Machine-learning estimates, not calculations

zinc-blende GaAs (F-43m), Sc substituting for Ga next to a Cu interstitial by ML-HSE06 -> neutral-state association energy 0.19 eV
β-Ga2O3 (C2/m), Sr occupying one Ga site immediately neighbouring substitutional Zn on the Ga site by estimated HSE06 -> binding energy with pair and constituents neutral 0.56 eV
hexagonal GaN, Be_Ga-H_i complex by surrogate HSE06 -> binding energy (positive if they attract) (Be_Ga(-1) + H_i(+1) → Be_Ga–H_i(0)) 1.64 eV
quartz-type GeO2, germanium atom occupying an oxygen site paired with a Mn_Ge substitution by ML-estimated HSE06 -> fixed-charge binding energy for Ge_O(0) + Mn_Ge(0) → Ge_O–Mn_Ge(0) 1.55 eV
Si-I, vacancy of Si next to interstitial Mn by surrogate HSE06 -> binding energy (attraction positive) for v_Si(0) + Mn_i(+1) → v_Si–Mn_i(+1) 2.51 eV
ZB InP, C occupying one P site directly beside one In atom in place of a host P atom by ML-estimated HSE06 -> pair binding energy for a Fermi level at the conduction band's bottom -0.12 eV
alpha-Al2O3 (R-3c), extra Co atom between lattice sites with an extra Cu atom between lattice sites as its nearest neighbour by ML-HSE06 -> binding energy (positive if they attract) (Fermi level at mid-gap) 0.07 eV
bixbyite In2O3, complex of a missing In atom and the In vacancy by ML-estimated HSE06 -> defect-pair binding energy for v_In(+1) + v_In(+1) → v_In–v_In(+2) 1.19 eV